A fitted model's guesses for known or invented materials:

ML-DFT-r2SCAN run on Si3WFe8 (#160) finished: ω_p = 3.0 eV
ML-r2SCAN with HSE06's shift run on a-W14Zn9.1Si4.9Ga4.5O67.5 (remark: a learned potential made the glass; this method failed a lab check) finished: predicted optical band gap (Tauc) = 4.3 eV
ML-DFT-r2SCAN run on CsZnBe3F9 (P-6c2) finished: hole effective mass m_p* = 17 mₑ
ML-DFT-r2SCAN run on ScTa6Cu3Si2 (P-4m2) finished: compression modulus = 179 GPa
ML-r2SCAN with HSE06 band edges run on Be2PN3 (#36), N self-interstitial (N_i) (remark: further charges may be stable) finished: (0/1-) CTL above the VBM = 3.2 eV
ML-DFT-r2SCAN run on Zr3RuOs2B3(2 1 0) slab (#51) finished: surface energy γ = 3.0 J m-2
ML-r2SCAN+rVV10 run on FrAgPS3(3 1 -1) slab (#12) finished: ionization potential (IP) = 5.1 eV
ML-r2SCAN with HSE06's shift run on a-Al15.4Hf11.7Pb4.8Nb4.8O63.3 (remark: a learned potential made the glass; this method failed a lab check) finished: predicted optical band gap (Tauc) = 4.2 eV
ML-DFT-r2SCAN run on Mg3Ga4Al3Ge3N13 (P63) finished: formation energy from the elements = -0.8 eV atom⁻¹
ML-DFT-HSE06 run on a-Si27.3Sc8.6O57N7 (remark: a learned potential made the glass) finished: predicted electronic band gap taking tail states into account = 4.8 eV
ML-r2SCAN+rVV10 run on Pt(111) on CsPbF3(100) (remark: this method failed a lab check) finished: ideal work of separation (W_sep) = 0.7 J m-2
ML-r2SCAN+rVV10 run on Cs2MnVS4 (Fddd) finished: hole effective mass m_p* = 4 mₑ
ML-HSE06 + spin-orbit coupling run on In0.25Al0.75As0.3125P0.6875/In0.5625Al0.4375P on Al0.5625Ga0.4375As(110) (remark: this method failed a lab check) finished: VBO (In0.25Al0.75As0.3125P0.6875 − In0.5625Al0.4375P) = 0.0 eV
ML-G0W0 with spin-orbit coupling run on GdSbTeO3 (Cmm2) finished: predicted E_gap = 1.6 eV
ML-DFT-r2SCAN run on PtAl2/6H-SiC(000-1) interface finished: specific interfacial energy = 1.9 J m-2
ML-DFT-r2SCAN run on ZnTcO3 (#161), neutral vacant Zn site (Va_Zn), Zn-rich conditions finished: formation enthalpy = 3.1 eV